## Mg14InGa3O20 (space group No. 10)
ML-hybrid DFT (HSE06) results
estimated least direct gap: 5.00 eV